Neural-network predictions for materials that may not exist (not first-principles results).

## Cs2LiVCl6 in P-3m1
ML-r2SCAN+U+rVV10 results
hole mass: 10.3 m_e